Compound & Space group & Method & Cohesive energy [eV per atom] \\
\hline
Os4Ga4B & P4/mcc & ML-r²SCAN & 5.6 \\
Ba₆Y₂S₃O₁₈ & R3̄m & ML-r²SCAN & 5.6 \\
Na3YPu2Se6 & C2/m & ML-r²SCAN & 4.3 \\
LaSc₃C₂S₂ & P3m1 & ML-r²SCAN & 6.1 \\
ScY₇O₁₂ & I2₁2₁2₁ & ML-r²SCAN & 7.2 \\
Ti₃Cr₂La₆ & Pmmn & ML-r²SCAN & 4.0 \\
AgNi₂₃Ga₈ & Amm2 & ML-r²SCAN & 4.4 \\
K2Ir3Te6 & Im-3m & ML-r²SCAN+rVV10 & 4.0 \\
CePt3 & Pm-3m & ML-r²SCAN & 6.3 \\
Ca₂Fe₃ZnGa₄ & P1 & ML-r²SCAN & 3.3 \\
Ta₄As₂Se₂SO₁₀ & P1̄ & ML-r²SCAN+rVV10 & 6.2 \\
WRe₂In₃Si₃ & Pmmn & ML-r²SCAN & 5.0 \\
TaNb6Fe6 & R-3m & ML-r²SCAN & 5.8 \\
Hf₁₀Be₅Nb₅Co₈N₁₂ & P3̄m1 & ML-r²SCAN & 6.4 \\
MgHf₂Zr₃N₆ & C2/m & ML-r²SCAN & 6.9 \\
Y₃In₂Te₄ & P3̄m1 & ML-r²SCAN & 4.1 \\
Ca₃Cr₂In₃ & Cmcm & ML-r²SCAN & 2.8 \\
HfNiAs & Pmma & ML-r²SCAN & 5.5 \\
Se₂GeAl₃ & P4̄m2 & ML-r²SCAN & 3.8 \\
NiCo3Se4 & C2/m & ML-r²SCAN+rVV10 & 4.1 \\
LiAgAl2Te4 & Pc & ML-r²SCAN & 3.2 \\
AlGe₉Bi₇Te₂₁ & R3̄m & ML-r²SCAN+rVV10 & 3.1 \\
FeCo₄Ni₇ & Fm3̄m & ML-r²SCAN & 4.7 \\
SrLa₂PtO₆ & R3 & ML-r²SCAN & 5.9 \\
InNiP & Cmce & ML-r²SCAN & 3.8 \\
Na₃Rh(PO₄)₂ & C2/m & ML-r²SCAN & 4.9 \\
Ca₈Ti₂Al₃V₃ & C2/m & ML-r²SCAN & 3.2 \\
Sn4TeSe3 & Pm & ML-r²SCAN+rVV10 & 3.4 \\
Ba₂Zn₃In₄Ge & P4̄m2 & ML-r²SCAN & 2.6 \\
Cs₃Al₂Se₄ & Cmcm & ML-r²SCAN+rVV10 & 3.6 \\
HfRhPdSi & P6̄m2 & ML-r²SCAN & 6.0 \\
Rb₂Pa₂ThSe₆ & C2/m & ML-r²SCAN+rVV10 & 5.1 \\